Rough figures, taken from calculations and perturbed at random.

When a nearest-neighbor Sc_{Si}–Si_{C} pair in 4H-silicon carbide (P6_3mc, no. 186) is treated with approximate DFT (r2SCAN), the lowest energy found relative to the nearest pair (charge -1, 4.4 Å apart) is -0.44 eV.
The lowest energy found relative to the nearest pair (charge 0, 3.85 Å apart) that approximate DFT (r2SCAN) assigns to a nearest-neighbor Al_{Si}–Bi_{Si} pair in c-silicon is 0.56 eV.
Density functional theory with approximate DFT (r2SCAN) puts the lowest energy found relative to the nearest pair (charge +3, 4.24 Å apart) for a nearest-neighbor F_{O}–V_{O} pair in C-type scandia at 0.51 eV.
For reference, the approximate DFT (r2SCAN) lowest energy found relative to the nearest pair (charge +1, 4.33 Å apart) for a nearest-neighbor Mg_{Al}–V_{O} pair in alpha-aluminum oxide is 0.3 eV.
